Machine-learning estimates, not calculations

## P63/m Ti3Se4(10-10) on P42/n Nb3Si(100)
ML-r²SCAN+rVV10 results
work of separation W_sep: 2.36 J/m²

## TaB₂(101̄1)/BAs(111)B
ML-r²SCAN+rVV10 results
remark: this method failed a lab check: work of separation
work of separation W_sep: 1.98 J/m²

## YZn(100)/W₅Si₃(100)
ML-r²SCAN+rVV10 results
work of separation W_sep: 3.11 J/m²

## TaO₂(110)/PdSi(011)
ML-r²SCAN+rVV10 results
work of separation W_sep: 1.7 J/m²

## VH₂(111)/Fe₂B(001)
ML-r²SCAN+rVV10 results
work of separation W_sep: 4.06 J/m²

## Bi₂O₂Se(112)/BiOI(001)
ML-r²SCAN+rVV10 results
work of separation W_sep: 0.3 J/m²

## Pnma GdAlO3(100) on F-43m SiC(110)
ML-r²SCAN+rVV10 results
work of separation W_sep: 3.13 J/m²

## MgCu₂(100)/PbSe(100)
ML-r²SCAN+rVV10 results
remark: this method failed a lab check: work of separation
work of separation W_sep: 1.19 J/m²